Estimated by a model fitted to DFT

Formula  Symmetry  System  Method  Result
BN  F-43m  Cl on N's site next to Ta on B's site  surrogate HSE06  association energy (Fermi level in the middle of the gap, energy cost of separating the pair) -0.88 eV
indium phosphide  -  gallium–vacancy defect pair (Ga_P–Vac_P)  surrogate HSE06  association energy ((Ga_P-Vac_P)⁺ formed from Ga_P⁰ + Vac_P⁺, energy cost of separating the pair) 0.73 eV
theta-aluminum oxide  C2/m  carbon–vacancy defect pair (C_Al–Vac_O)  ML-HSE06  association energy (Fermi level at the valence band maximum, energy cost of separating the pair) 0.26 eV
beta-Ga2O3  C2/m  Zn on Ga's site next to interstitial Cu  ML-predicted HSE06  association energy ((Zn_Ga-Cu_i)⁰ formed from Zn_Ga⁻ + Cu_i⁺, energy cost of separating the pair) 0.76 eV
zinc telluride  -  calcium–copper defect pair (Ca_Zn–Cu_i)  surrogate HSE06  association energy ((Ca_Zn-Cu_i)⁺ formed from Ca_Zn⁰ + Cu_i⁺, energy cost of separating the pair) 0.2 eV
monoclinic zirconium dioxide  -  barium–hafnium defect pair (Ba_Zr–Hf_Zr)  surrogate HSE06  association energy ((Ba_Zr-Hf_Zr)⁰ formed from Ba_Zr⁰ + Hf_Zr⁰, energy cost of separating the pair) 0.04 eV
hafnia  Pca21  arsenic–hafnium defect pair (As_Hf–Hf_O)  surrogate HSE06  association energy (Fermi level at the conduction band minimum, energy cost of separating the pair) 2.18 eV
β-silicon nitride  -  titanium–zirconium defect pair (Ti_Si–Zr_Si)  estimated HSE06  association energy (neutral defects, energy cost of separating the pair) 0.09 eV
gallium phosphide  -  boron–vacancy defect pair (B_Ga–Vac_Ga)  ML-predicted HSE06  association energy ((B_Ga-Vac_Ga)²⁻ formed from B_Ga⁰ + Vac_Ga²⁻, energy cost of separating the pair) 0.17 eV
gallium arsenide  -  aluminum–aluminum defect pair (Al_Ga–Al_Ga)  ML-predicted HSE06  association energy ((Al_Ga-Al_Ga)⁰ formed from Al_Ga⁰ + Al_Ga⁰, energy cost of separating the pair) -0.04 eV
cubic diamond (carbon)  -  aluminum–cobalt defect pair (Al_C–Co_i)  surrogate HSE06  association energy (neutral defects, energy cost of separating the pair) 4.65 eV
2H-MoS2  P63/mmc  In on Mo's site next to interstitial H  surrogate HSE06  association energy ((In_Mo-H_i)⁰ formed from In_Mo⁻ + H_i⁺, energy cost of separating the pair) 0.71 eV
2H-tungsten disulfide  -  gallium–beryllium defect pair (Ga_W–Be_i)  ML-predicted HSE06  association energy (Fermi level in the middle of the gap, energy cost of separating the pair) 2.58 eV
zinc-blende Si0.5Ge0.5  -  tin–iron defect pair (Sn_Ge–Fe_i), chemically ordered alloy  estimated HSE06  association energy (neutral defects, energy cost of separating the pair) 0.07 eV
rutile germania  -  aluminum–fluorine defect pair (Al_Ge–F_i)  ML-predicted HSE06  association energy (Fermi level at the valence band maximum, energy cost of separating the pair) 0.93 eV
cubic boron arsenide  -  manganese–sulfur defect pair (Mn_B–S_As)  ML-HSE06  association energy ((Mn_B-S_As)⁻ formed from Mn_B⁰ + S_As⁻, energy cost of separating the pair) 0.98 eV